Wherever a method is named below, the value is a machine-learned estimate of what it would give, not a calculation or measurement. Some random noise has been added.

At the estimated HSE06 level, the capture energy (drop in energy on adding one neutral interstitial to the neutral cluster) for Zr at an interstitial site bound to a complex of one vacancy and four Zn on adjoining lattice sites in germanium is 2.2 eV.
What does estimated HSE06 give for the pair dissociation energy (energy needed to split the neutral pair into isolated neutral defects) of the Fe-on-Si substitution in the first coordination shell of the Cu_i defect in silicon? 1.67 eV.
Modelling the first-neighbour pair formed by Pt on a host lattice site and one Nb atom in an interstitial position in Ge (Fd-3m) with estimated HSE06, one finds that the neutral-pair binding energy is about 1.8 eV.
For Ta occupying one Si site paired with an extra Pd atom between lattice sites at nearest-neighbour distance in hafnon, HfSiO4 (remark: all defects neutral), the estimated HSE06 pair binding energy is 1.01 eV.
In the estimated HSE06 description of the nearest-neighbour pair of a single B interstitial and the S_As substitutional defect in GaAs (F-43m), the defect binding energy (pair and separate parts all uncharged, positive means bound) is 1.6 eV.
With estimated r2SCAN, the relaxed work of separation (impurity left on the energetically preferred surface) for a layer of TiAl(101) on a substrate of HfO2(110) (polar orthorhombic hafnia structure) with C impurities at 8.2e14 cm⁻² sandwiched between them (remark: not checked against measurements) is about 1.8 J/m².
For reference, the estimated r2SCAN bulk-to-interface transfer energy (dopant energy at the best interface site minus that in the semiconductor) for a substitutional In atom at the Ni2Ga3/Si(001) interface (remark: an idealized interface) is -1.4 eV.
In the case of one Hf atom in place of a host Ga atom paired with Te occupying one Sb site at nearest-neighbour distance in GaSb (F-43m), the neutral-pair binding energy from estimated HSE06 is 0.57 eV.
Note that the estimated r2SCAN work of separation (relaxed, with the impurity staying on whichever surface gives the lower energy) for the Ru(0001)/rock salt-type SrO(001) interface after the addition of 8.7e14 atoms/cm² of N (remark: not checked against measurements) is about 0.7 J/m2.
As for Be on the Si sublattice and the W interstitial side by side in Si (Fd-3m) (remark: all defects neutral), the defect-pair binding energy with estimated HSE06 comes out at 2.26 eV.
The estimated r2SCAN value of the separation energy per unit area (after relaxation, impurity kept on the side that minimizes the energy) for the Cu(111)-on-lithium niobate-type LiNbO3(11-20) interface carrying F impurities at 2.4e14 cm⁻² (remark: not checked against measurements) is about 0.8 J/m2.
The predicted neutral-interstitial binding energy for the Te4V complex in Ge (Fd-3m) after capturing interstitial Al, using estimated HSE06, is 1.58 eV.
We consider silicon with one Cu atom in an interstitial position sitting right next to one Ni atom in an interstitial position, for which the estimated HSE06 binding energy (separated minus paired, all defects neutral) is about 0.7 eV.
Q: What is the estimated r2SCAN dopant segregation energy (best interface site relative to the semiconductor interior, negative if the interface is preferred) for Li at an interstitial site at the interface of Gd5Si3 on Si(111) (remark: an idealized interface)? A: about -0.6 eV.
The estimated r2SCAN+rVV10 result for the relaxed work of separation (cost per unit area of detaching the film, with the impurity on the more favourable face) of the Ir(001)/pseudobrookite-type Ta3N5(011) boundary decorated with an amount of O equivalent to 1/2 ML (remark: this method failed its lab check) is 1.97 J/m².
